Learned estimates of DFT results

We ran ML-r2SCAN+rVV10 on Ag4TiHfRb4Se8 in C2/m and found that its cohesive energy is 3.8 eV/atom.

We ran ML-r2SCAN meta-GGA on Au4GaSc4Mg7Ba4 in I4mm and found that its cohesive energy is 3.1 eV/atom.

We ran ML-r2SCAN meta-GGA on Zr10Ta9Ge12PdC2 in I4/mmm and found that its cohesive energy is 6.5 eV/atom.

We ran ML-r2SCAN meta-GGA on Fe3Cd in P42/mcm and found that its cohesive energy is 3.6 eV/atom.

We ran ML-r2SCAN+rVV10 on C7H20BrO2PGe2 in P-1 and found that its cohesive energy is 3.9 eV/atom.

When RhAlS3 in P21/m is calculated with ML-r2SCAN+rVV10, the cohesive energy is 4.6 eV/atom.

We ran ML-r2SCAN meta-GGA on Zr4Tm2LaN8 in I4/mmm and found that its cohesive energy is 6.8 eV/atom.

We ran ML-r2SCAN meta-GGA on PtNa2O3 in C2/c and found that its cohesive energy is 4.1 eV/atom.

When Pd31RuLa16B32C16 in I-42m is calculated with ML-r2SCAN meta-GGA, the cohesive energy is 6.0 eV/atom.

When CH10InN3 in I41/amd is calculated with ML-r2SCAN+rVV10, the cohesive energy is 3.4 eV/atom.

We ran ML-r2SCAN meta-GGA on Nb2Mn9Ta12Y4C3N6 in C2/c and found that its cohesive energy is 6.5 eV/atom.

We ran ML-r2SCAN meta-GGA on Na3K2B3 in P-4m2 and found that its cohesive energy is 2.9 eV/atom.

We ran ML-r2SCAN meta-GGA on Hf4Cr3Na2Si3O24 in C2 and found that its cohesive energy is 6.1 eV/atom.

When CuMnF6 in P-1 is calculated with ML-r2SCAN meta-GGA, the cohesive energy is 3.9 eV/atom.

When Tc8BC in P-6m2 is calculated with ML-r2SCAN meta-GGA, the cohesive energy is 6.5 eV/atom.

We ran ML-r2SCAN+rVV10 on Tl3KSe2 in C2/m and found that its cohesive energy is 2.9 eV/atom.

We ran ML-r2SCAN+rVV10 on Ti4YP5 in R-3m and found that its cohesive energy is 5.6 eV/atom.

We ran ML-r2SCAN meta-GGA on PdV3Nb6Ti6 in R32 and found that its cohesive energy is 5.3 eV/atom.

When Ni4Al4Ta3Zr4Hf in Amm2 is calculated with ML-r2SCAN meta-GGA, the cohesive energy is 5.9 eV/atom.

We ran ML-r2SCAN meta-GGA on Sn4CuTi in P4/mcc and found that its cohesive energy is 3.6 eV/atom.

We ran ML-r2SCAN meta-GGA on AuBi6Sn2Mn4Hf9 in R-3m and found that its cohesive energy is 4.5 eV/atom.

We ran ML-r2SCAN meta-GGA on La4Nb3Al in Im-3m and found that its cohesive energy is 4.6 eV/atom.

We ran ML-r2SCAN meta-GGA on Ta5Al2Co6 in P21/m and found that its cohesive energy is 6.1 eV/atom.

We ran ML-r2SCAN meta-GGA on YSi4B18C in C2/m and found that its cohesive energy is 6.1 eV/atom.